BaSrZnAs$_{2}$ in Cmc2$_{1}$ by ML-r²SCAN+rVV10 -> direction-averaged phonon thermal conductivity of the isotopically pure crystal at 300 K from the Boltzmann transport equation with r2SCAN 1.72 W/(m K)
Ga$_{7}$CoO$_{12}$ in P$\bar{1}$, O self-interstitial ($\mathrm{O_{i}}$), defect formation energy minimized over growth conditions by ML-r²SCAN with HSE06 band edges (remark: further charges may be stable) -> defect formation energy at mid-gap 3.37 eV
monolayer SnSe2 on PdBi2 by ML-r²SCAN+rVV10 -> unrelaxed interfacial cleavage energy 0.54 J/m^2
yttrium oxide(101) slab in Pbca, from the bulk band edges by ML-HSE06 -> ionization potential 6.34 eV
Ag$_{2}$CaO$_{2}$ in P4$_{3}$2$_{1}$2 by ML-HSEsol (remark: without LO-TO splitting) -> highest Γ-point phonon frequency 558 1/cm
MgSb$_{2}$O$_{4}$(001) slab in P4$_{2}$/mbc by ML-r²SCAN+U -> ionization potential 5.60 eV
vanadium in P6$_{3}$/mmc, Zn in dilute solid solution by ML-r²SCAN -> enthalpy of solution from the pure element -0.06 eV
junction between SrSn$_{0.25}$Ti$_{0.75}$O$_{3}$ and SrSn$_{0.5}$Ti$_{0.5}$O$_{3}$ on BaTiO$_{3}$(001) by an ML model of a dielectric-dependent hybrid with spin–orbit coupling (remark: this method failed a lab check) -> CBO (SrSn$_{0.5}$Ti$_{0.5}$O$_{3}$ − SrSn$_{0.25}$Ti$_{0.75}$O$_{3}$) 1.10 eV
MoSSe monolayer (Se side down) on a Sn(100) electrode by ML-r²SCAN+rVV10 -> unrelaxed interfacial cleavage energy 0.41 J/m^2
B-Ga-Ti-O glass (cation ratio B:Ga:Ti = 51:29:20) by ML-r²SCAN+rVV10 (remark: a learned potential made the glass) -> ΔE$_{f}$ -2.53 eV/atom
Cs$_{3}$CdMoBr$_{5}$Cl$_{4}$(010) slab in Cc, from the bulk band edges by ML-r²SCAN+U+rVV10 -> ionization potential 6.26 eV
glassy Si0.73B0.27O1.01N0.57 by ML-r²SCAN+rVV10 (remark: a learned potential made the glass) -> Young's modulus of elasticity 104 GPa